Approximate values: calculated results with some random noise added.

Here the activation energy for diffusion (Ea) for vacancy-mediated vanadium diffusion on the Au sublattice in Au is given by approximate DFT (r2SCAN) as 1.1 eV.
If approximate DFT (r2SCAN) is used for Ge migration by the vacancy mechanism in Rh (Fm-3m, fcc, on Rh's site, paired with a vacancy of Rh), the resulting activation energy for diffusion (Ea) is about 2.76 eV.
For the activation energy for diffusion (Ea) of migration of the W_Al–v_Al pair in Al, approximate DFT (r2SCAN) yields about 3.06 eV.
Density functional theory with approximate DFT (r2SCAN) puts the activation energy for diffusion (Ea) for migration of the Mg_Nb–v_Nb pair in Nb at 3.01 eV.
Using approximate DFT (r2SCAN), we find that the activation energy for diffusion (Ea) for migration of the Ge_W–v_W pair in W is about 5.31 eV.
This section concerns migration of the Al_Au–v_Au pair in Au, whose activation energy for diffusion (Ea) in approximate DFT (r2SCAN) is 0.73 eV.
The approximate DFT (r2SCAN) number for the activation energy for diffusion (Ea) of migration of the Mn_Nb–v_Nb pair in Nb is 3.46 eV.
Going by approximate DFT (r2SCAN), the activation energy for diffusion (Ea) for Ag migration by the vacancy mechanism in Ir (Fm-3m, fcc, on Ir's site, paired with a vacancy of Ir) should be about 4.18 eV.
Question: For Mn migration by the vacancy mechanism in Ni (Fm-3m, fcc, on Ni's site, paired with a vacancy of Ni), what is the activation energy for diffusion (Ea) in approximate DFT (r2SCAN)? Answer: 2.7 eV.
The predicted activation energy for diffusion (Ea) for migration of the Co_Nb–v_Nb pair in Nb, using approximate DFT (r2SCAN), is about 4.25 eV.
